Approximate values: calculated results with some random noise added.

For the binding energy E_b ((N_{Se}–N_{Se})^0 formed from N_{Se}^0 + N_{Se}^0, isolated defects minus complex) for a pair made of a N dopant on a Se site and a N dopant on a Se site in 2H-tungsten diselenide, the approximate HSE value is about 0.3 eV.
In the case of a pair made of a Si dopant on a Zr site and a F interstitial in monoclinic zirconium dioxide (remark: Si_Zr–F_i can rearrange into a lower defect; F_i can rearrange into a lower defect), the binding energy E_b ((Si_{Zr}–F_{i})^-1 formed from Si_{Zr}^0 + F_{i}^-1, isolated defects minus complex) from approximate r²SCAN is 0.2 eV.
The approximate PBE0 number for the binding energy E_b ((Ti_{Hf}–Va_{Hf})^0 formed from Ti_{Hf}^0 + Va_{Hf}^0, isolated defects minus complex) of a pair made of a Ti dopant on a Hf site and a vacant Hf site in m-hafnia (remark: the host may rearrange around Ti_Hf–v_Hf(0); Ti_Hf–v_Hf can rearrange into a lower defect; the host may rearrange around v_Hf(0)) is about 0.15 eV.
Result for a pair made of a Mg dopant on a Hf site and a N dopant on an O site in m-hafnia (remark: the host may rearrange around N_O(+3)), approximate r²SCAN level, binding energy E_b ((Mg_{Hf}–N_{O})^+1 formed from Mg_{Hf}^-2 + N_{O}^+3, isolated defects minus complex): about 2.53 eV.
With exchange and correlation described by approximate HSE, the binding energy E_b ((N_{B}–H_{i})^-3 formed from N_{B}^-1 + H_{i}^-1 + e⁻, isolated defects minus complex) for a pair made of a N-on-B antisite and a H interstitial in h-boron nitride (#194) (remark: some electrons of N_B–H_i(-3) may be the host's own; N_B–H_i(-3) may not be converged; the host may rearrange around N_B(-1)) is about 2.38 eV.
The approximate r²SCAN value of the binding energy E_b ((Si_{Ge}–H_{i})^-1 formed from Si_{Ge}^0 + H_{i}^-1, isolated defects minus complex) for Si on Ge's site next to interstitial H in diamond-cubic Ge (Fd-3m) is about 0.2 eV.
What does approximate PBE0 give for the binding energy E_b ((O_{N}–H_{i})^+1 formed from O_{N}^+1 + H_{i}^0, isolated defects minus complex) of a pair made of an O dopant on a N site and a H interstitial in hexagonal boron nitride? about 0.37 eV.
The binding energy E_b (n-type limit, E_F = E_c, isolated defects minus complex) for P on Te's site next to P on Te's site in zinc-blende CdTe (F-43m), according to approximate HSE, is about -0.18 eV.
For reference, the approximate HSE binding energy E_b (n-type limit, E_F = E_c, isolated defects minus complex) for a pair made of an Al dopant on a Si site and an O dopant on a N site in beta-silicon nitride (#176) (remark: the host may rearrange around Al_Si–O_N(-2); the host may rearrange around O_N(-3); some electrons of O_N(-3) may be the host's own) is -1.77 eV.
Approximate r²SCAN puts the binding energy E_b ((Va_{Si}–O_{i})^0 formed from Va_{Si}^0 + O_{i}^0, isolated defects minus complex) for a pair made of a vacant Si site and an O interstitial in β-silicon nitride (remark: v_Si–O_i(0) can rearrange into a lower defect; v_Si–O_i can rearrange into a lower defect; v_Si can rearrange into a lower defect) at about 2.62 eV.
According to approximate PBE0, the binding energy E_b ((La_{Al}–Va_{Al})^-3 formed from La_{Al}^0 + Va_{Al}^-3, isolated defects minus complex) for a pair made of a La dopant on an Al site and a vacant Al site in alpha-aluminum oxide (remark: La_Al–v_Al(-3) may not be converged; La_Al–v_Al can rearrange into a lower defect; v_Al can rearrange into a lower defect) equals 0.8 eV.
The approximate HSE result for the binding energy E_b ((C_{i}–C_{i})^-1 formed from C_{i}^-1 + C_{i}^0, isolated defects minus complex) of a pair made of a native C interstitial and a native C interstitial in cubic diamond (carbon) is 6.37 eV.
What does approximate r²SCAN give for the binding energy E_b ((B_{Si}–Va_{O})^+1 formed from B_{Si}^-1 + Va_{O}^+2, isolated defects minus complex) of a pair made of a B dopant on a Si site and a vacant O site in zircon-type hafnium orthosilicate? 3.16 eV.
Within approximate HSE, the binding energy E_b (E_F = E_v + E_g/2, isolated defects minus complex) for a pair made of a F dopant on a C site and a vanadium dopant on a Si site in 4H-silicon carbide (#186) comes to about 1.23 eV.
